Machine-learning estimates, not calculations

compound & functional & remark & result \\
\hline
trigonal Co$_2$AlSi$_2$ (11$\bar{2}$0) covered by tetragonal CoPt (101) & ML-estimated r2SCAN+rVV10 & - & ideal work of separation (W$_{sep}$) 3.7 J/m^2 \\
tetragonal SrWO$_4$ (001) covered by monoclinic ZrSe$_3$ (101) & ML-estimated r2SCAN+rVV10 & - & ideal work of separation (W$_{sep}$) 0.43 J/m^2 \\
AuCu3-type TmIn$_3$ (110) covered by hexagonal YB$_2$ (10$\bar{1}$0) & ML-estimated r2SCAN+rVV10 & - & ideal work of separation (W$_{sep}$) 2.91 J/m^2 \\
tetragonal HfH$_2$ (112) covered by orthorhombic RuB$_2$ (110) & ML-estimated r2SCAN+rVV10 & - & ideal work of separation (W$_{sep}$) 3.14 J/m^2 \\
trigonal BaMg$_2$Sb$_2$ (0001) covered by cubic ZrO$_2$ (111) & ML-estimated r2SCAN+rVV10 & - & ideal work of separation (W$_{sep}$) 0.81 J/m^2 \\
interface between Ca (111) and YTaO$_4$ ($\bar{1}$11) & ML-estimated r2SCAN+rVV10 & this method failed a lab check: a work of adhesion's change between two substrates & separation work 1.11 J/m^2 \\
I41/amd Sn(110) on P63/mmc Sc2O2S(0001) & ML-estimated r2SCAN+rVV10 & this method failed a lab check: work of separation & ideal work of separation (W$_{sep}$) 0.35 J/m^2 \\
Fd-3m LaNi2(111) on Fm-3m ZrB12(111) & ML-estimated r2SCAN+rVV10 & - & ideal work of separation (W$_{sep}$) 4.54 J/m^2 \\